These calculated values have been blurred a little, so none is exact

1. monoclinic HfO2 in P21/c, F_O-V_O pair: approximate HSE06 pair binding energy (F_O(0) + v_O(-2) → F_O–v_O(-2)) 0.52 eV